Calculated results with some random noise added

Crystal  Symmetry  Case  Theory  Result
4H-SiC  P6$_3$mc, No. 186  B substituting for C neighboring antisite Si on the C sublattice  approximate HSE06 hybrid DFT  binding energy (positive if they attract) (B_C(0) + Si_C(+1) → B_C–Si_C(+1)) 1.59 eV
beta-Ga$_2$O$_3$  -  Al substituting for Ga neighboring Si substituting for Ga  approximate HSE06 hybrid DFT  binding energy (positive if they attract) (Al_Ga(0) + Si_Ga(+1) → Al_Ga–Si_Ga(+1)) 0.02 eV
baddeleyite-type HfO$_2$  -  Nb substituting for Hf neighboring Si substituting for Hf  approximate HSE06 hybrid DFT  binding energy (positive if they attract) (Nb_Hf(+1) + Si_Hf(+1) → Nb_Hf–Si_Hf(+2)) -0.01 eV